Rough figures, taken from calculations and perturbed at random

crystal & symmetry & case & functional & activation energy for migration (in all three dimensions) [eV] \\
\hline
SiC & F-43m & Cl(i) [+1], 3C & approximate r2SCAN & 1.65 \\